Surrogate-model predictions

- cubic lanthanum (100) grown on palladium silicide (11-21): ML-r²SCAN+rVV10 work of separation 2.8 J/m^2
- niobium diselenide (0001) grown on potassium hydride (100): ML-r²SCAN+rVV10 (remark: this method failed a lab check: work of separation) work of separation 0.4 J/m^2
- gold (111)/strontium orthotitanate (001) interface: ML-r²SCAN+rVV10 (remark: this method failed a lab check: a work of adhesion's change between two substrates) work of separation 0.8 J/m^2
- potassium tantalate (110) grown on tetragonal barium titanate (100): ML-r²SCAN+rVV10 work of separation 1.4 J/m^2
- MgPd (110) grown on tungsten disilicide (110): ML-r²SCAN+rVV10 work of separation 2.9 J/m^2
- Ir(001) on LaInO3(010) (orthorhombic perovskite structure): ML-r²SCAN+rVV10 (remark: this method failed a lab check: a work of adhesion's change between two substrates) work of separation 2.5 J/m^2
- lead(II) oxide (100) grown on KAgO (101): ML-r²SCAN+rVV10 work of separation 0.4 J/m^2
- I4/m Nb5Te4(100) on Pm-3m Ni3Ge(110): ML-r²SCAN+rVV10 work of separation 1.8 J/m^2
- SrPd5 (0001) grown on indium tantalate (010): ML-r²SCAN+rVV10 (remark: this method failed a lab check: work of separation) work of separation 1.6 J/m^2
- SrMg (110) grown on molybdenum diselenide (0001): ML-r²SCAN+rVV10 (remark: this method failed a lab check: work of separation) work of separation 0.9 J/m^2
- copper (111)/lanthanum oxyorthosilicate (−101) interface: ML-r²SCAN+rVV10 (remark: this method failed a lab check: a work of adhesion's change between two substrates) work of separation 0.9 J/m^2
- I4/mmm Pa(110) on Pnma PtGe(101): ML-r²SCAN+rVV10 work of separation 3.7 J/m^2
- platinum diselenide (0001) grown on Ta2Se3 (10-1): ML-r²SCAN+rVV10 work of separation 0.4 J/m^2
- ditungsten carbide (010) grown on dicalcium stannide (100): ML-r²SCAN+rVV10 (remark: this method failed a lab check: work of separation) work of separation 2.2 J/m^2
- Fm-3m Au(111) on R-3m PtTe(0001): ML-r²SCAN+rVV10 work of separation 1.1 J/m^2
- NbIr (110) grown on tin monoxide (001): ML-r²SCAN+rVV10 (remark: this method failed a lab check: work of separation) work of separation 1.8 J/m^2
- niobium (110)/rhodium silicide (001) interface: ML-r²SCAN+rVV10 (remark: this method has passed no lab check, and failed one on pairs that react) work of separation 3.9 J/m^2
- trivanadium silicide (100) grown on boron phosphide (100): ML-r²SCAN+rVV10 (remark: this method failed a lab check: work of separation) work of separation 4.8 J/m^2
- tantalum digermanide (0001) grown on vanadium nitride (100): ML-r²SCAN+rVV10 work of separation 2 J/m^2
- KYS2 (0001) grown on indium monoselenide (0001) [P6_3/mmc]: ML-r²SCAN+rVV10 work of separation 0.2 J/m^2
- PtSb (10-10) grown on zinc selenide (110): ML-r²SCAN+rVV10 (remark: this method failed a lab check: work of separation) work of separation 0.6 J/m^2
- LaMg2 (110) grown on Pt2Ge3 (100): ML-r²SCAN+rVV10 work of separation 3 J/m^2
- tin monosulfide (100) grown on actinium chloride (10-10): ML-r²SCAN+rVV10 work of separation 0.2 J/m^2
- iron monostannide (0001) grown on gold (111): ML-r²SCAN+rVV10 work of separation 2.5 J/m^2